Estimated by a model fitted to DFT

Crystal  Theory  Remark  Work of separation [J/m2]
trigonal ditantalum nitride (11-2-1)/hexagonal magnesium diboride (10-10) interface  ML-r2SCAN+rVV10  -  4.5
cubic PrPt<sub>2</sub>(100)/cubic LaMg<sub>3</sub>(100) interface  ML-r2SCAN+rVV10  -  3.1
cubic copper(100)/orthorhombic Zn<sub>2</sub>PN<sub>3</sub>(100) interface  ML-r2SCAN+rVV10  this method failed a lab check: work of separation  1.6
cubic VTc(111)/cubic yttrium dihydride (111) interface  ML-r2SCAN+rVV10  -  2.4
cubic sodium(110)/cubic YIr<sub>2</sub>(110) interface  ML-r2SCAN+rVV10  -  1.6
tetragonal VNi<sub>3</sub>(001)/orthorhombic dicalcium silicide (001) interface  ML-r2SCAN+rVV10  this method failed a lab check: work of separation  2.6
hexagonal dysprosium(10-11)/tetragonal La<sub>2</sub>BiO<sub>2</sub>(103) interface  ML-r2SCAN+rVV10  -  1.7
cubic cobalt aluminide (110)/tetragonal iron palladium (101) interface  ML-r2SCAN+rVV10  -  4.1